| crystal | space group | case | theory | remark | result |
|---|---|---|---|---|---|
| TlRaIO6 | P312 | at 300 K | ML-r2SCAN meta-GGA | - | isotopically pure κph 2.8 W/m·K |
| Rb4FeCrO8 | Cm | - | ML-r2SCAN+U | without LO-TO splitting | top zone-centre optical mode 945 cm⁻¹ |
| In₀.₉₃₇₅Al₀.₀₆₂₅As₀.₆₈₇₅Sb₀.₃₁₂₅–AlAsSb (Sb fraction 0.5625) heterointerface, pseudomorphic on InP(001) | - | - | ML-HSE06 + SOC | this method failed a lab check | valence band offset of In₀.₉₃₇₅Al₀.₀₆₂₅As₀.₆₈₇₅Sb₀.₃₁₂₅ with respect to AlAs₀.₄₃₇₅Sb₀.₅₆₂₅ 0.5 eV |
| orthorhombic V₄BeB₂P₂ | Cmce | - | ML-r2SCAN meta-GGA | - | resistivity ρ at 300 K 33 μΩ cm |
| V(110) on LaAlO3(10−10) (rhombohedral perovskite structure) | - | - | ML-r2SCAN+rVV10 | this method failed a lab check | W_sep 2.1 J/m2 |
| tetragonal Li₃UO₄ | I4/mmm | - | ML-r2SCAN+U and HSE06 | - | static εr 20 |
| face-centered cubic platinum | - | dilute-limit Y incorporation | ML-r2SCAN meta-GGA | - | impurity solution energy relative to its pure element -3.8 eV |
| tetragonal GaTiTaO₆ | P4₂nm | (110)-oriented surface, from the bulk band edges | ML-r2SCAN+U | - | VBM depth below vacuum 7.8 eV |
| CuAu2F8 | P21/c | Au on Cu's site | ML-r2SCAN with HSE06 band edges | further charges may be stable | transition level ε(0/−1) measured from the VBM 3.0 eV |
| W6MoGe14O28 | R3 | - | ML-r2SCAN+rVV10 | - | enthalpy of formation -1.6 eV/atom |
| KSeO2F | Pnma | - | ML-r2SCAN meta-GGA | - | electron effective mass 1.8 mₑ |
| monoclinic MoNiMg₄O₈ | C2/m | - | ML-HSE06 hybrid DFT | - | optical dielectric constant 3.9 |
| InGaAs (In fraction 0.375)–AlGaAs (Al fraction 0.0625) heterointerface, pseudomorphic on InP(001) | - | - | ML-HSE06 + SOC | this method failed a lab check | conduction band offset of Al₀.₀₆₂₅Ga₀.₉₃₇₅As with respect to In₀.₃₇₅Ga₀.₆₂₅As 0.2 eV |
| rhombohedral SiP₂Se₆ | R3 | - | ML-r2SCAN+rVV10 | - | electron effective mass 0.27 mₑ |
| tetragonal Er₄Sb₃AsO₁₆ | I4₁/amd | - | ML-HSE06 hybrid DFT | - | optical dielectric constant 3.7 |
| tetragonal PbMnO₃ (lead manganite) | P4mm | - | ML-r2SCAN+U | without LO-TO splitting | top zone-centre optical mode 652 cm⁻¹ |